Learned estimates of DFT results for possibly hypothetical materials (not first-principles results).

We ran ML-r2SCAN+rVV10 on monolayer WS2 on Ta2Se and found that its unrelaxed work of adhesion is 0.34 J/m².